Values estimated by a neural network for materials that may not exist (not first-principles results)

With ML-r2SCAN, we obtain for a-(La2O3)0.408(SrO)0.408(SiO2)0.183 (remark: a learned potential made the glass) a predicted band gap including tail states of 3.72 eV.